Predictions of a model fitted to DFT (not simulated directly).

With ML-DFT (r2SCAN), we obtain for a-Al$_2$O$_3$ with a crystalline OsFe overlayer, interfacial oxygen 2 nm⁻² (remark: a learned potential made the glass; this method failed a lab check) an effective work function of 4.99 eV. With ML-DFT (r2SCAN), we obtain for a-SiO$_2$ with an Ir$_3$Tl overlayer (remark: a learned potential made the glass; this method failed a lab check) an effective work function of 4.09 eV. Calculations on largely disordered Al3Pt on amorphous HfO2 with ML-DFT (r2SCAN) (remark: a learned potential made the glass; this method failed a lab check) yield an effective work function of 3.47 eV. Calculations on a-SiO$_2$ with a Pt$_3$Nb overlayer with ML-DFT (r2SCAN) (remark: a learned potential made the glass; this method failed a lab check) yield an effective work function of 4.73 eV. With ML-DFT (r2SCAN), we obtain for a-ZrO$_2$ with an Ag$_3$Ru overlayer, interfacial oxygen 4.5 nm⁻² (remark: a learned potential made the glass; this method failed a lab check) an effective work function of 5.29 eV. Calculations on crystalline PtN on amorphous ZrO2 with ML-DFT (r2SCAN) (remark: a learned potential made the glass; this method failed a lab check) yield an effective work function of 4.64 eV. With ML-DFT (r2SCAN), we obtain for a-Al$_2$O$_3$ with a Re$_3$Ti overlayer (remark: a learned potential made the glass; this method failed a lab check) an effective work function of 3.98 eV. With ML-DFT (r2SCAN), we obtain for a-Al$_2$O$_3$ with a Pb$_3$Os overlayer (remark: a learned potential made the glass; this method failed a lab check) an effective work function of 4.10 eV. Calculations on a-HfO$_2$ with a Rh$_3$Mg overlayer, interfacial oxygen 4.5 nm⁻² with ML-DFT (r2SCAN) (remark: a learned potential made the glass; this method failed a lab check) yield an effective work function of 4.75 eV. Calculations on a-ZrO$_2$ with a crystalline W$_3$RhSi$_4$ overlayer, interfacial oxygen 2 nm⁻² with ML-DFT (r2SCAN) (remark: a learned potential made the glass; this method failed a lab check) yield an effective work function of 4.21 eV. With ML-DFT (r2SCAN), we obtain for a-HfO$_2$ with a crystalline Nb$_3$TiN$_4$ overlayer (remark: a learned potential made the glass; this method failed a lab check) an effective work function of 3.70 eV. With ML-DFT (r2SCAN), we obtain for crystalline VNiN2 on amorphous Al2O3 (remark: a learned potential made the glass; this method failed a lab check) an effective work function of 4.17 eV. Calculations on a-ZrO$_2$ with a Mn$_3$Ba overlayer with ML-DFT (r2SCAN) (remark: a learned potential made the glass; this method failed a lab check) yield an effective work function of 3.55 eV. With ML-DFT (r2SCAN), we obtain for crystalline Lu3NbC4 on amorphous HfO2 (remark: a learned potential made the glass; this method failed a lab check) an effective work function of 3.50 eV. With ML-DFT (r2SCAN), we obtain for a-Al$_2$O$_3$ with a crystalline Hf$_3$W overlayer, interfacial oxygen 4.5 nm⁻² (remark: a learned potential made the glass; this method failed a lab check) an effective work function of 3.62 eV. With ML-DFT (r2SCAN), we obtain for a-SiO$_2$ with a crystalline MoWN$_2$ overlayer (remark: a learned potential made the glass; this method failed a lab check) an effective work function of 4.44 eV.